# Learned estimates of DFT results (not first-principles results)

According to ML-r2SCAN+rVV10, RhSb3S8 (R-3m, rhombohedral) has a Debye temperature of 258 K. At the ML-r2SCAN meta-GGA level, InNiSi3 (I4mm, tetragonal) shows a Debye temperature of 410 K. At the ML-r2SCAN+U level, PtV(PO4)2 (P1, triclinic) shows a Debye temperature of 432 K. At the ML-r2SCAN meta-GGA level, Ba2Au6GaSi (R-3m, rhombohedral) shows a Debye temperature of 162 K. At the ML-r2SCAN+rVV10 level, KH3Cl4 (R-3c) shows a Debye temperature of 199 K. At the ML-r2SCAN meta-GGA level, Mg2HfAl (P4/mmm, tetragonal) shows a Debye temperature of 391 K. At the ML-r2SCAN meta-GGA level, GaGe (Cmc21) shows a Debye temperature of 321 K. At the ML-r2SCAN+rVV10 level, Cs4In2Se5 (I-4, tetragonal) shows a Debye temperature of 125 K. At the ML-r2SCAN meta-GGA level, Ti4NiAu (I422, tetragonal) shows a Debye temperature of 275 K. At the ML-r2SCAN meta-GGA level, Y2Pt8As (Amm2) shows a Debye temperature of 252 K. At the ML-r2SCAN meta-GGA level, Y2TaPd3Sb3 (Cc, monoclinic) shows a Debye temperature of 282 K. At the ML-r2SCAN meta-GGA level, Ca3Zr2Ni7 (R-3m) shows a Debye temperature of 345 K.